Worth remembering: Cu0.14Pd0.86 has an ML-estimated thermal expansion coefficient α of 12 10⁻⁶/K.